Within ML-r²SCAN+rVV10 with HSE06 band edges, the tetragonal PbBrF(001)/cubic HfPdSn(100) interface is found to have a ΔEv (PbBrF relative to HfPdSn) of -3.02 eV.
the 4H SiC(11-20)/cubic Rb2TeCl6(100) interface, lattice match 2 was studied in ML-r²SCAN+rVV10 with HSE06 band edges, where its ΔEv (SiC relative to Rb2TeCl6) equals 1.40 eV.
Within ML-r²SCAN+rVV10 with HSE06 band edges, the tetragonal NaMgAs(101)/cubic GaAs(100) interface is found to have a ΔEv (NaMgAs relative to GaAs) of -0.54 eV.
Within ML-r²SCAN+rVV10 with HSE06 band edges, Fm-3m BaTe(100) on Ia-3 Lu2O3(100) is found to have a ΔEv (BaTe relative to Lu2O3) of 2.56 eV.
Within ML-r²SCAN+rVV10 with HSE06 band edges, the cubic NaI(110)/orthorhombic CdP2(100) interface is found to have a ΔEv (NaI relative to CdP2) of -1.63 eV.
C2/c Y2MoO6(010) on P-4m2 InGaAs2(100) [zincblende (110)] was studied in ML-r²SCAN+rVV10 with HSE06 band edges, where its ΔEv (Y2MoO6 relative to InGaAs2) equals -2.87 eV.
Fdd2 Au2O3(010) on Fd-3m Si(110) was studied in ML-r²SCAN+rVV10 with HSE06 band edges, where its ΔEv (Au2O3 relative to Si) equals -1.14 eV.
Within ML-r²SCAN+rVV10 with HSE06 band edges, the tetragonal NdSF(001)/tetragonal KAgO(101) interface (remark: 4f levels left out) is found to have a ΔEv (NdSF relative to KAgO) of -1.09 eV.
the cubic CaF2(111)/tetragonal RuIn3(101) interface was studied in ML-r²SCAN+rVV10 with HSE06 band edges, where its ΔEv (CaF2 relative to RuIn3) equals -5.97 eV.
R-3m BaTiF6(01-12) on P42/mnm CoF2(100) was studied in ML-r²SCAN+rVV10 with HSE06 band edges, where its ΔEv (BaTiF6 relative to CoF2) equals -2.79 eV.
Within ML-r²SCAN+rVV10 with HSE06 band edges, the cubic ZnSe(110)/cubic CoSb3(110) interface is found to have a ΔEv (ZnSe relative to CoSb3) of -1.24 eV.
Fm-3m Li2S(110) on P63/mmc MoSe2(0001), fit 2 was studied in ML-r²SCAN+rVV10 with HSE06 band edges, where its ΔEv (Li2S relative to MoSe2) equals -0.69 eV.
the hexagonal MoTe2(0001)/tetragonal SnO2(100) interface, lattice match 2 was studied in ML-r²SCAN+rVV10 with HSE06 band edges, where its ΔEv (MoTe2 relative to SnO2) equals 3.11 eV.
the monoclinic SrBiO3(011)/trigonal SiO2(10-11) interface, lattice match 2 was studied in ML-r²SCAN+rVV10 with HSE06 band edges, where its ΔEv (SrBiO3 relative to SiO2) equals 3.55 eV.
the cubic ZnSe(100)/orthorhombic Si2N2O(110) interface was studied in ML-r²SCAN+rVV10 with HSE06 band edges, where its ΔEv (ZnSe relative to Si2N2O) equals 1.16 eV.
Within ML-r²SCAN+rVV10 with HSE06 band edges, R-3m LiCoO2(10-14) on F-43m CdS(110), fit 2 is found to have a ΔEv (LiCoO2 relative to CdS) of -0.23 eV.
Pnna BiTaO4(010) on Fd-3m Si(100), fit 4 was studied in ML-r²SCAN+rVV10 with HSE06 band edges, where its ΔEv (BiTaO4 relative to Si) equals -2.63 eV.
Within ML-r²SCAN+rVV10 with HSE06 band edges, the cubic KCl(100)/Ca2PCl(10-14) (R-3m) interface is found to have a ΔEv (KCl relative to Ca2PCl) of -4.05 eV.
the cubic Y2Ti2O7(110)/cubic BaZrO3(110) interface was studied in ML-r²SCAN+rVV10 with HSE06 band edges, where its ΔEv (Y2Ti2O7 relative to BaZrO3) equals -0.40 eV.
the rhombohedral BaGeF6(01-12)/orthorhombic LaYO3(100) interface was studied in ML-r²SCAN+rVV10 with HSE06 band edges, where its ΔEv (BaGeF6 relative to LaYO3) equals -3.92 eV.
Within ML-r²SCAN+rVV10 with HSE06 band edges, the tetragonal Ca4P2O(001)/cubic ScAuSn(100) interface is found to have a ΔEv (Ca4P2O relative to ScAuSn) of -1.75 eV.
the cubic SiC2N4(111)/HgZrO3(0001) (R-3) interface was studied in ML-r²SCAN+rVV10 with HSE06 band edges, where its ΔEv (SiC2N4 relative to HgZrO3) equals 0.26 eV.
the tetragonal AgAlSe2(110)/trigonal BaMg2As2(0001) interface, lattice match 3 was studied in ML-r²SCAN+rVV10 with HSE06 band edges, where its ΔEv (AgAlSe2 relative to BaMg2As2) equals -0.65 eV.
P-4m2 InGaP2(100) [zincblende (110)] on Fd-3m MgAl2O4(100), fit 3 was studied in ML-r²SCAN+rVV10 with HSE06 band edges, where its ΔEv (InGaP2 relative to MgAl2O4) equals 3.49 eV.
Within ML-r²SCAN+rVV10 with HSE06 band edges, the trigonal Se(10-10)/orthorhombic Sr3SiO(100) interface is found to have a ΔEv (Se relative to Sr3SiO) of -0.68 eV.
the monoclinic ZrS3(001)/monoclinic LuNbO4(110) interface, lattice match 3 was studied in ML-r²SCAN+rVV10 with HSE06 band edges, where its ΔEv (ZrS3 relative to LuNbO4) equals -0.42 eV.
Within ML-r²SCAN+rVV10 with HSE06 band edges, the cubic GaAs(111)A/orthorhombic CaBr2(110) interface is found to have a ΔEv (GaAs relative to CaBr2) of 2.79 eV.
Within ML-r²SCAN+rVV10 with HSE06 band edges, the cubic Sc4C3(100)/cubic BaS(100) interface is found to have a ΔEv (Sc4C3 relative to BaS) of 2.91 eV.
Within ML-r²SCAN+rVV10 with HSE06 band edges, the rhombohedral CrGeTe3(0001)/hexagonal CdSe(0001)A interface is found to have a ΔEv (CrGeTe3 relative to CdSe) of 0.19 eV.
the cubic CoCr2O4(111)/cubic KHgF3(100) interface was studied in ML-r²SCAN+rVV10 with HSE06 band edges, where its ΔEv (CoCr2O4 relative to KHgF3) equals 0.68 eV.
the tetragonal BaSe3(100)/tetragonal BaTiO3(110) interface was studied in ML-r²SCAN+rVV10 with HSE06 band edges, where its ΔEv (BaSe3 relative to BaTiO3) equals 1.90 eV.
Within ML-r²SCAN+rVV10 with HSE06 band edges, the cubic LiI(100)/rhombohedral RbLaSe2(10-11) interface is found to have a ΔEv (LiI relative to RbLaSe2) of -0.67 eV.